Surrogate-model predictions

Calculations on I4/mmm HfH2(112) on Cmcm Zr3AlN(021) with estimated r2SCAN+rVV10 yield a work of separation of 2.67 J/m².